A fitted model's guesses for materials that may not exist (not first-principles results)

Calculations on P on the S site (P(S)) in MgGaPS (R3m, No. 160) with ML-hybrid DFT (HSE06) (remark: further charges may be stable) yield an E(-1/0) - E_VBM of 0.60 eV.
With ML-hybrid DFT (HSE06), we obtain for Sb substituting for Te (Sb(Te)) in Li2CdGeTe2Se2 (Fmm2, No. 42) (remark: further charges may be stable) an E(-1/0) - E_VBM of 0.92 eV.
Calculations on F on S's site in WMoS4 (Amm2) with ML-r2SCAN+rVV10 with HSE06 band edges (remark: further charges may be stable) yield an E(-1/0) - E_VBM of 1.40 eV.
With ML-DD-RSH-CAM, we obtain for a S vacancy (V(S)) in arsenic pentasulfide (P212121, No. 19) (remark: further charges may be stable) an E(-1/0) - E_VBM of 2.65 eV.
With ML-hybrid DFT (HSE06), we obtain for a N self-interstitial (N(i)) in aluminum nitride (P63mc, No. 186) (remark: further charges may be stable) an E(-1/0) - E_VBM of 2.90 eV.
With ML-DD-RSH-CAM, we obtain for N on O's site in CoS2O5 (C2/c) (remark: further charges may be stable) an E(-1/0) - E_VBM of 2.91 eV.
With ML-DD-RSH-CAM, we obtain for Li substituting for Mg (Li(Mg)) in magnesium metaphosphate (C2/c, No. 15) (remark: further charges may be stable) an E(-1/0) - E_VBM of 3.06 eV.
With ML-r2SCAN+rVV10 with HSE06 band edges, we obtain for a H interstitial (H(i)) in W2SeS3 (Pm, No. 6) (remark: further charges may be stable) an E(-1/0) - E_VBM of 1.29 eV.